{"compound": "Ag₂CdSnSeS₃", "space_group": "#8", "system": "point defect In_Cd, at the chemical potential limit most favorable to the defect", "method": "ML-r2SCAN+rVV10 with HSE06 band edges", "remark": "further charges may be stable", "ΔHf (EF = E_VBM + Eg/2) [eV]": 0.25}
{"compound": "Ca₅Y₂O₈", "space_group": "#12", "method": "ML-r2SCAN+U", "modulus of rigidity [GPa]": 73}
{"compound": "Hf₃BeB₅", "space_group": "#155", "method": "ML-DFT-r2SCAN", "electrical resistivity at 300 K [uOhm cm]": 8.1}
{"compound": "HfTi₂N₄", "space_group": "#227", "system": "neutral point defect v_N, N-rich conditions", "method": "ML-DFT-r2SCAN", "defect formation energy [eV]": 1.89}
{"compound": "AlInP₂(112) (P-4m2) [zincblende (110)]/Al₂TiO₅(010) (Cmcm) heterostructure", "method": "ML-r2SCAN+rVV10 with HSE06 band edges", "valence band discontinuity ΔEv (positive if higher in AlInP₂) [eV]": 3.03}
{"compound": "ZrGeTe₄", "space_group": "#36", "system": "point defect Br_Te", "method": "ML-r2SCAN+rVV10 with HSE06 band edges", "remark": "further charges may be stable", "(+1/0) donor level above the valence band [eV]": 0.72}
{"compound": "Ni(NO3)2", "space_group": "R-3", "system": "N and Ni on each other's sites, charge: 0", "method": "ML-r2SCAN+U", "E_f (close antisite pair) [eV]": 5.22}
{"compound": "SrZrO₃(100) (Pm-3m)/Gd₃BiO₃(100) (C2/m) heterostructure", "method": "ML-r2SCAN+rVV10 with HSE06 band edges", "remark": "4f levels left out", "valence band discontinuity ΔEv (positive if higher in SrZrO₃) [eV]": -4.69}
{"compound": "ZnMg₂F₆(100) surface", "space_group": "#136", "system": "from the bulk band edges", "method": "ML-r2SCAN+U", "IP [eV]": 9.99}
{"compound": "amorphous Ge₀.₈₁P₀.₁₁B₀.₀₈O₂.₀₁₅", "method": "ML-r2SCAN with HSE06's shift", "remark": "a learned potential made the glass; this method failed a lab check", "estimated Tauc gap energy ET [eV]": 5.10}
{"compound": "Cu2InGa", "space_group": "P21/m", "method": "ML-DFT-r2SCAN", "plasma frequency ωp [eV]": 7.38}
{"compound": "P63/mmc Cr2AlC(10-10) on F-43m BAs(111)B", "method": "ML-r2SCAN+rVV10 with HSE06 band edges", "remark": "this method failed a lab check", "Ec − EF at the interface [eV]": 1.33}
{"compound": "amorphous Hf₀.₃₉Al₀.₃₄Si₀.₂₇O₁.₈₃", "method": "ML-r2SCAN+rVV10", "remark": "a learned potential made the glass", "elastic modulus [GPa]": 120}
{"compound": "CaBe₃Te₄", "space_group": "#215", "method": "ML-r2SCAN+rVV10", "electron band mass [m_e]": 0.45}
{"compound": "K₂La₂CeO₆", "space_group": "#12", "method": "ML-DFT-HSE06", "estimated band gap Eg [eV]": 4.45}
{"compound": "C₁₂H₁₃NO₄S", "space_group": "#2", "method": "ML-r2SCAN+rVV10", "electron band mass [m_e]": 7.2}
{"compound": "ordered K₂S₂.₅Te₀.₅", "space_group": "#79", "method": "ML-r2SCAN+rVV10", "valence-band hole effective mass [m_e]": 4.6}
{"compound": "ordered Y₃AlSe₁.₅S₄.₅", "space_group": "#36", "system": "absolute temperature 300 K", "method": "ML-DFT-r2SCAN", "isotopically pure lattice thermal conductivity [W/m·K]": 1.52}
{"compound": "NaNbO3/SrSnO3 on CaTiO3(001)", "method": "an ML model of a dielectric-dependent hybrid+SOC", "remark": "this method failed a lab check", "conduction band discontinuity ΔEc (positive if higher in SrSnO₃) [eV]": 0.84}
{"compound": "CuCoF₃", "space_group": "#2", "method": "ML-r2SCAN+U", "enthalpy of formation [eV per atom]": -1.82}
{"compound": "V₂AlC(0001) (P6₃/mmc)/V₈N(100) (P4₂/mnm) interface", "method": "ML-r2SCAN+rVV10", "remark": "this method failed a lab check", "interface separation energy [J m⁻²]": 5.69}
{"compound": "CrCuP₂Se₆ bilayer", "method": "ML-r2SCAN+rVV10", "remark": "this method failed a lab check", "separation work [J m⁻²]": 0.274}
{"compound": "amorphous B51Si23H24O2 at 2.627 g/cm³", "method": "ML-r2SCAN+rVV10", "remark": "a learned potential made the glass", "formation energy per atom (E_form) [eV per atom]": 0.19}
{"compound": "AlAs/CdSe₀.₂₅S₀.₇₅ on GaAs₀.₇₅Sb₀.₂₅(001)", "method": "ML-HSE06+SOC", "remark": "this method failed a lab check", "conduction band discontinuity ΔEc (positive if higher in CdS₀.₇₅Se₀.₂₅) [eV]": -0.87}
{"compound": "Ca₂PuO₅(20-1) surface", "space_group": "#15", "method": "ML-DFT-r2SCAN", "IP [eV]": 4.60}
{"compound": "P63/mmc BN(0001) on I4/m Ga2Te5(100)", "method": "ML-r2SCAN+rVV10", "remark": "this method failed a lab check", "interface separation energy [J m⁻²]": 0.23}
{"compound": "ZnAl₂GeN₄", "space_group": "#121", "system": "point defect Mg_Al", "method": "ML-r2SCAN with HSE06 band edges", "remark": "further charges may be stable", "(0/−1) acceptor level above the valence band [eV]": 0.79}
{"compound": "bcc tantalum metal", "system": "Rh in dilute solid solution", "method": "ML-DFT-r2SCAN", "heat of solution with respect to the pure elemental solute [eV]": -1.49}
{"compound": "AlP₀.₂₅As₀.₇₅/Al₀.₅₆₂₅Ga₀.₄₃₇₅As₀.₆₈₇₅P₀.₃₁₂₅ on InP(001)", "method": "ML-HSE06+SOC", "remark": "this method failed a lab check", "valence band discontinuity ΔEv (positive if higher in AlAs₀.₇₅P₀.₂₅) [eV]": -0.24}
{"compound": "La₃MgAlSe₇", "space_group": "#173", "method": "ML-DFT-HSE06", "estimated band gap Eg [eV]": 2.87}
{"compound": "bilayer PbCl4", "method": "ML-r2SCAN+rVV10", "remark": "this method failed a lab check", "separation work [J m⁻²]": 0.208}
{"compound": "NbCoNiGa", "space_group": "F-43m", "method": "ML-DFT-r2SCAN", "enthalpy of formation [eV per atom]": -0.31}